Machine-learning estimates, not calculations

When C at a site normally held by O immediately neighbouring one Mn atom in place of a host Al atom in alpha-Al2O3 [R-3c] is calculated with ML-HSE06 (remark: shallow levels aren't counted), the ε(+5/+4) referenced to the valence band edge is 1.3 eV.
When B replacing a Zr atom paired with Be replacing a Zr atom in monoclinic ZrO2 is calculated with ML-predicted HSE06 (remark: shallow levels aren't counted), the 0/-1 level, VBM-referenced is 1.32 eV.
When a complex of Al replacing a Sc atom and the O vacancy in bixbyite Sc2O3 is calculated with estimated HSE06, the complex binding energy for total charge 0 is 0.1 eV.
We ran surrogate r2SCAN on diffusing Ni interstitials with charge +1 in SiC [P63mc] (4H) and found that its hopping barrier for long-range diffusion is 1.59 eV.